{"compound": "glassy Ga0.61Mg0.39O0.917N0.259", "method": "ML-r2SCAN meta-GGA", "remark": "a learned potential made the glass", "formation energy [eV/atom]": -2.03}
{"compound": "Sc2Co2In", "space_group": "P4/mbm", "method": "ML-r2SCAN meta-GGA", "estimated E_g [eV]": 0.00}
{"compound": "glassy 76.5SiO2·15.4B2O3·8P2O5", "method": "ML-r2SCAN meta-GGA", "remark": "a learned potential made the glass", "dielectric constant κ (static)": 3.81}
{"compound": "PdGeSb", "space_group": "P213", "system": "(100) surface plane", "method": "ML-RPBE", "RPBE adsorption energy of C [eV]": 4.21}
{"compound": "BaPtTeO6", "space_group": "R-3m", "method": "ML-r2SCAN meta-GGA", "remark": "without LO-TO splitting", "highest-frequency Γ mode without LO–TO splitting [cm⁻¹]": 677}
{"compound": "Sr6Zn2O", "space_group": "P21/c", "system": "(010) surface plane", "method": "ML-r2SCAN+rVV10", "electron work function [eV]": 2.58}
{"compound": "amorphous Ge9Si27Sn11S53", "method": "ML-r2SCAN with HSE06's shift", "remark": "a learned potential made the glass; this method failed a lab check", "estimated Tauc gap energy E_T [eV]": 1.70}
{"compound": "Cmcm TaB(010)/P63mc BeO(11-20)", "method": "ML-r2SCAN+rVV10 with HSE06 band edges", "remark": "this method failed a lab check", "Schottky barrier to the conduction band [eV]": 4.55}
{"compound": "BaO3", "space_group": "P-421m", "method": "ML-r2SCAN+rVV10", "conduction-band effective mass [m₀]": 1.29}
{"compound": "Al47LaMn16", "space_group": "I4/mmm", "method": "ML-DFT (PBEsol)", "shear modulus of elasticity [GPa]": 82}
{"compound": "BaHg2Sb2", "space_group": "P-3m1", "method": "ML-r2SCAN+rVV10", "estimated E_g [eV]": 0.00}
{"compound": "F-43m BN(110) on Fd-3m Si(100), fit 2", "method": "ML-r2SCAN+rVV10 with HSE06 band edges", "valence band offset ΔE_v (positive if lower in Si) [eV]": -2.77}
{"compound": "Sr2Ca2La2Ir9Rh9", "space_group": "R-3m", "method": "ML-r2SCAN meta-GGA", "bulk modulus K [GPa]": 175}
{"compound": "ScPd6Bi", "space_group": "P4/mmm", "method": "ML-r2SCAN meta-GGA", "estimated E_g [eV]": 0.00}
{"compound": "glassy Ga31Si8As17Te44", "method": "an ML model of a learned potential", "specific mass [g cm⁻³]": 4.87}
{"compound": "amorphous Zn45Sn25Al18Ca12 oxide", "method": "ML-r2SCAN+rVV10", "remark": "a learned potential made the glass", "elastic modulus [GPa]": 109}